Estimated by a model fitted to DFT

Fd-3m LaPt2(111) on Pm-3m TmTl(111) / ML-predicted r2SCAN+rVV10 / interface separation energy: 2.94 J/m^2
P21/c MoO2(010) on I4/mmm TiH2(101) / ML-predicted r2SCAN+rVV10 / interface separation energy: 2.74 J/m^2
BaMoO3(100)/LaH2(111) / ML-predicted r2SCAN+rVV10 / interface separation energy: 2.1 J/m^2
CuAl2(101)/PtGe(001) / ML-predicted r2SCAN+rVV10 / interface separation energy: 2.43 J/m^2
Ir(111) on GeO2(100) (rutile structure) / ML-predicted r2SCAN+rVV10 (remark: this method failed a lab check: a work of adhesion's change between two substrates) / work of interfacial separation per unit area: 1.01 J/m^2
LiPd(0001)/Pt(100) / ML-predicted r2SCAN+rVV10 / interface separation energy: 4.18 J/m^2
Cmcm ScSi(010) on R-3m RbTbSe2(10-11) / ML-predicted r2SCAN+rVV10 (remark: this method failed a lab check: work of separation) / interface separation energy: 0.68 J/m^2
Pm-3m K3AuO(110) on P42/nmc ZrO2(100) / ML-predicted r2SCAN+rVV10 / interface separation energy: 1.31 J/m^2
TiSi2(010) (Cmcm)/LaRh2(110) / ML-predicted r2SCAN+rVV10 / interface separation energy: 4.09 J/m^2
Li(110) coating on tetragonal zirconia-type HfO2(001) / ML-predicted r2SCAN+rVV10 (remark: this method failed a lab check: a work of adhesion's change between two substrates) / work of interfacial separation per unit area: 1.41 J/m^2
Pd(001) coating on Sr-terminated SrHfO3(010) / ML-predicted r2SCAN+rVV10 (remark: this method failed a lab check: a work of adhesion's change between two substrates) / work of interfacial separation per unit area: 1.28 J/m^2
TaN(10-10) (P-62m)/LiZnP(110) / ML-predicted r2SCAN+rVV10 (remark: this method failed a lab check: work of separation) / interface separation energy: 1.87 J/m^2
CuZn(110) coating on corundum-type Al2O3(01−12) / ML-predicted r2SCAN+rVV10 (remark: this method failed a lab check: a work of adhesion's change between two substrates) / work of interfacial separation per unit area: 0.97 J/m^2
RuAl(100)/Nb3B2(110) / ML-predicted r2SCAN+rVV10 / interface separation energy: 5.97 J/m^2
TmMg(110)/NdSb(100) / ML-predicted r2SCAN+rVV10 / interface separation energy: 1.49 J/m^2
Al(111) coating on TaN-terminated Ta2N(11−21) / ML-predicted r2SCAN+rVV10 (remark: this method has passed no lab check, and failed one on pairs that react) / work of interfacial separation per unit area: 3.05 J/m^2
Ca3SnO(110)/BAs(110) / ML-predicted r2SCAN+rVV10 / interface separation energy: 1.06 J/m^2
Sn(100) coating on Re-terminated ReB2(0001) / ML-predicted r2SCAN+rVV10 (remark: this method has passed no lab check, and failed one on pairs that react) / work of interfacial separation per unit area: 3.11 J/m^2
LaGa2(0001)/MgTiO3(0001) / ML-predicted r2SCAN+rVV10 (remark: this method failed a lab check: work of separation) / interface separation energy: 2.02 J/m^2
ScNi2(111)/KTbS2(0001) / ML-predicted r2SCAN+rVV10 (remark: this method failed a lab check: work of separation) / interface separation energy: 0.44 J/m^2
Bi2O2S(110)/PrSF(001) / ML-predicted r2SCAN+rVV10 / interface separation energy: 0.52 J/m^2
NbGa3(101)/V5Si3(100) / ML-predicted r2SCAN+rVV10 / interface separation energy: 3.9 J/m^2
I4/mmm MoSi2(001) on Ibam Ba2ZnBi2(010) / ML-predicted r2SCAN+rVV10 (remark: this method failed a lab check: work of separation) / interface separation energy: 1.15 J/m^2
RbNdSe2(10-11)/SnSe(010) (Cmcm) / ML-predicted r2SCAN+rVV10 / interface separation energy: 0.26 J/m^2